Estimated by a model fitted to DFT

At the estimated r2SCAN+rVV10 level, antiperovskite Sr3BiN (110) with a TaN (10-10) [P-62m] overlayer (remark: this method failed a lab check: work of separation) shows a work of separation per unit area of 1.96 J m⁻².

According to estimated r2SCAN+rVV10, tetragonal Bi2O2Te (101) with a rhombohedral CuGaO2 (11-20) overlayer has a work of separation per unit area of 0.83 J m⁻².

At the estimated r2SCAN+rVV10 level, rhombohedral Al6Ge5 (10-11) with a rhombohedral B13C2 (01-12) overlayer (remark: this method failed a lab check: work of separation) shows a work of separation per unit area of 3 J m⁻².

According to estimated r2SCAN+rVV10, trigonal BeF2 (10-10) with a cubic HfW2 (111) overlayer (remark: this method failed a lab check: work of separation) has a work of separation per unit area of 1.34 J m⁻².

At the estimated r2SCAN+rVV10 level, α-AlAsO4 (10-12) with an orthorhombic MgTi2O5 (001) overlayer shows a work of separation per unit area of 1.46 J m⁻².

According to estimated r2SCAN+rVV10, tetragonal CuMnAs (100) with a L12 VIr3 (100) overlayer has a work of separation per unit area of 4.17 J m⁻².

According to estimated r2SCAN+rVV10, hexagonal NbN (10-11) with a tetragonal V3B2 (110) overlayer has a work of separation per unit area of 5.35 J m⁻².

At the estimated r2SCAN+rVV10 level, rock-salt MgO (100) with a tetragonal PtS (110) overlayer shows a work of separation per unit area of 0.64 J m⁻².

At the estimated r2SCAN+rVV10 level, fcc Co (100) with an orthorhombic PtGe (001) overlayer shows a work of separation per unit area of 3.02 J m⁻².

According to estimated r2SCAN+rVV10, rock-salt InTe (110) with a fcc Al (111) overlayer has a work of separation per unit area of 0.86 J m⁻².

At the estimated r2SCAN+rVV10 level, hexagonal HfB2 (10-11) with a pyrite-type PdSb2 (110) overlayer shows a work of separation per unit area of 2.46 J m⁻².

According to estimated r2SCAN+rVV10, antifluorite K2Te (111) with a tetragonal PbClF (001) overlayer has a work of separation per unit area of 0.19 J m⁻².

At the estimated r2SCAN+rVV10 level, I-42m Ag2BaGeS4(001) on Pa-3 MgTe2(100) shows a work of separation per unit area of 0.72 J m⁻².

At the estimated r2SCAN+rVV10 level, tetragonal Ti5Te4 (100) with a rhombohedral Pt3Te4 (0001) overlayer shows a work of separation per unit area of 0.29 J m⁻².

According to estimated r2SCAN+rVV10, Fm-3m Ag(100) on I-42d AgAlSe2(103) (remark: this method failed a lab check: work of separation) has a work of separation per unit area of 1.02 J m⁻².

At the estimated r2SCAN+rVV10 level, Im-3m Fe(110) on P63/mmc PtSn(10-10) shows a work of separation per unit area of 2.67 J m⁻².

At the estimated r2SCAN+rVV10 level, C15 LuIr2 (100) with a hexagonal Nd (0001) overlayer shows a work of separation per unit area of 3.43 J m⁻².

At the estimated r2SCAN+rVV10 level, bcc W (110) with an orthorhombic Hf3AlN (001) overlayer shows a work of separation per unit area of 4.32 J m⁻².

At the estimated r2SCAN+rVV10 level, Im-3m Na(100) on P63/mmc V2GaC(0001) shows a work of separation per unit area of 1.4 J m⁻².

At the estimated r2SCAN+rVV10 level, InSe (0001) [P-6m2] with a hexagonal TaB2 (0001) overlayer (remark: this method failed a lab check: work of separation) shows a work of separation per unit area of 1.83 J m⁻².

At the estimated r2SCAN+rVV10 level, tetragonal ZnSnP2 (110) with a hexagonal Hf5Si3 (10-10) overlayer (remark: this method failed a lab check: work of separation) shows a work of separation per unit area of 2.82 J m⁻².

According to estimated r2SCAN+rVV10, cubic SiC2N4 (100) with a monoclinic Pt3Si (110) overlayer (remark: this method failed a lab check: work of separation) has a work of separation per unit area of 0.84 J m⁻².

At the estimated r2SCAN+rVV10 level, Fm-3m Al(100) on P6422 TaSi2(10-10) shows a work of separation per unit area of 2.67 J m⁻².

According to estimated r2SCAN+rVV10, Pnma Co2Si(001) on Cmcm NiB(010) has a work of separation per unit area of 3.32 J m⁻².

According to estimated r2SCAN+rVV10, rhombohedral Ni3S2 (10-11) with a rutile RuO2 (110) overlayer has a work of separation per unit area of 1.23 J m⁻².

At the estimated r2SCAN+rVV10 level, Cmcm NiB(010) on Fm-3m NiO(100) (remark: this method failed a lab check: work of separation) shows a work of separation per unit area of 2.16 J m⁻².

According to estimated r2SCAN+rVV10, trigonal Rb2PtC2 (10-10) with a cubic SrTiO3 (110) overlayer has a work of separation per unit area of 0.47 J m⁻².

At the estimated r2SCAN+rVV10 level, Cmcm VB(001) on F-43m BN(110) (remark: this method failed a lab check: work of separation) shows a work of separation per unit area of 2.43 J m⁻².

According to estimated r2SCAN+rVV10, rhombohedral As (0001) with a tetragonal TiAl3 (001) overlayer has a work of separation per unit area of 1.9 J m⁻².

According to estimated r2SCAN+rVV10, cubic Si (110) with a hexagonal Hf (10-11) overlayer (remark: this method failed a lab check: work of separation) has a work of separation per unit area of 3.73 J m⁻².

According to estimated r2SCAN+rVV10, MAX-phase Zr2InN (10-10) with a hexagonal Dy (0001) overlayer has a work of separation per unit area of 1.93 J m⁻².

At the estimated r2SCAN+rVV10 level, trigonal MgI2 (01-11) with a trigonal Sb2Te (0001) overlayer (remark: this method failed a lab check: work of separation) shows a work of separation per unit area of 0.24 J m⁻².